1. MnSn₃O₄ (P4̄3m, #215): ML-r²SCAN+U and HSE06 birefringence 0.00
2. La3TaO7 (Cmmm): ML-DFT-r2SCAN heat of formation with spin-orbit effects included -3.6 eV per atom
3. cubic Sc₂O₃ (110)/trigonal CaMg₂N₂ (0001) junction: ML-r²SCAN+rVV10 with HSE06 band edges conduction band offset (Sc₂O₃ relative to CaMg₂N₂) -0.4 eV
4. Ca3Ge3O8(OH)2 (P-1): ML-DFT-r2SCAN elastic modulus c11 147 GPa
5. Zn₄Ag₄Sr₃ (Immm, #71): ML-DFT-r2SCAN lowest plasmon frequency 8 eV
6. CaLa8Rh2 (C2/m): ML-DFT-r2SCAN product of resistivity and mean free path 30 ×10⁻¹⁶ Ω m²
7. Sn₃CuRh₄Sr₂ (P4̄m2, #115): ML-DFT-r2SCAN Pugh's ratio B/G 3.3
8. Zn₂MgS₃ (Cmc2₁, #36): ML-DFT-r2SCAN sum of IR intensities 1884 km/mol
9. W₂Pd₉NbCa₂Ba₃ (Pmma, #51): ML-DFT-r2SCAN ε2^inter(2 eV) 18
10. V₃AlSb₃P₃O₂₄ (P1, #1): ML-r²SCAN+U elastic modulus c11 138 GPa
11. Pd₂Rh₃Nb (P3̄m1, #164): ML-DFT-r2SCAN smallest principal plasma frequency 3.4 eV
12. CuAl₃Ce₃Na₃F₂₄ (P3m1, #156): ML-r²SCAN+U shifted to the HSE06 gap refractive index at 589 nm 1.5
13. Ni₃Mg₃SbAs₂ (P4̄m2, #115): ML-DFT-r2SCAN bandwidth of hyperbolic dispersion 0.00 eV
14. HfTiSrO₅ (P2₁/c, #14), neutral oxygen vacancy, O-rich: ML-DFT-r2SCAN formation energy before geometry optimization 7 eV
15. 4H-SiC (0001̄) with a ScRu overlayer: ML-r²SCAN with HSE06 band edges (remark: this method failed a lab check) EF − Ev at the interface 1.3 eV
16. AuSn₂Zn₂ (I4/m, #87): ML-DFT-r2SCAN Young's modulus 38 GPa